* Pnma TiB(101) on P42/nmc HfO2(100): ML-r2SCAN+rVV10 with HSE06 band edges (remark: this method failed a lab check) electron Schottky barrier 1.71 eV
* Cd<sub>0.625</sub>Zn<sub>0.375</sub>Se/Al<sub>0.5625</sub>Ga<sub>0.4375</sub>As<sub>0.125</sub>Sb<sub>0.875</sub> interface (substrate: InP(001)): ML-HSE06 with spin–orbit coupling (remark: this method failed a lab check) conduction-band edge of Al<sub>0.5625</sub>Ga<sub>0.4375</sub>As<sub>0.125</sub>Sb<sub>0.875</sub> above that of Zn<sub>0.375</sub>Cd<sub>0.625</sub>Se 0.90 eV
* Ir3Si (Cmcm): ML-DFT (r2SCAN) bulk modulus 309 GPa
* hexagonal Rh<sub>17</sub>Se<sub>15</sub> (P-62c, #190), (11-24) face: ML-RPBE DFT-RPBE adsorption energy E<sub>ads</sub> of S -0.72 eV
* cubic AuNiSnTi (F-43m, #216): ML-DFT (r2SCAN) modulus of elasticity in shear 22.7 GPa
* tetragonal Ba<sub>3</sub>Ca<sub>3</sub>Se<sub>14</sub>Zr<sub>4</sub> (P4/mmm, #123): ML-DFT (r2SCAN) optical dielectric constant calculated with r2SCAN 8.1
* melt-quenched amorphous P<sub>14</sub>Te<sub>3</sub>Se<sub>83</sub>: ML-r2SCAN with HSE06's shift (remark: a learned potential made the glass; this method failed a lab check) estimated Tauc gap 1.41 eV
* InP<sub>0.625</sub>As<sub>0.375</sub>/Al<sub>0.375</sub>In<sub>0.625</sub>P interface (substrate: InP(001)): ML-HSE06 with spin–orbit coupling (remark: this method failed a lab check) conduction-band edge of In<sub>0.625</sub>Al<sub>0.375</sub>P above that of InAs<sub>0.375</sub>P<sub>0.625</sub> 0.67 eV
* AlVO4 (I-4), U on Al's site: ML-DD-RSH-CAM (remark: further charges may be stable) (0/-1) charge transition level above the VBM 6.95 eV
* orthorhombic O<sub>10</sub>Ra<sub>3</sub>SrW<sub>2</sub> (Pna2<sub>1</sub>, #33): ML-r2SCAN+U electron effective mass 1.71 m₀
* IrSnTe (Pbca), (100) surface: ML-RPBE E<sub>ads</sub> of OH (RPBE) 0.38 eV
* tetragonal Ga<sub>2</sub>O<sub>7</sub>Ti<sub>2</sub> (I4/m, #87), carriers: both: ML-HSE06 with spin-orbit coupling where it matters, over all directions electron effective mass 1.68 m₀
* monoclinic Ba<sub>4</sub>GaIr (C2/c, #15), (1 0 -1) face: ML-DFT (r2SCAN) work function Φ 2.22 eV
* Pt5NiP (P4/mmm), (112) surface: ML-DFT (r2SCAN) S adsorption energy (r2SCAN) -1.83 eV
* AlP<sub>0.0625</sub>As<sub>0.9375</sub>/Al<sub>0.1875</sub>Ga<sub>0.8125</sub>As<sub>0.3125</sub>P<sub>0.6875</sub> interface (substrate: GaP(001)): ML-HSE06 with spin–orbit coupling (remark: this method failed a lab check) conduction-band edge of Al<sub>0.1875</sub>Ga<sub>0.8125</sub>As<sub>0.3125</sub>P<sub>0.6875</sub> above that of AlAs<sub>0.9375</sub>P<sub>0.0625</sub> 0.42 eV
* cubic N<sub>16</sub>WZr<sub>15</sub> (Im-3m, #229), (2 1 1) face: ML-RPBE DFT-RPBE adsorption energy E<sub>ads</sub> of H -1.01 eV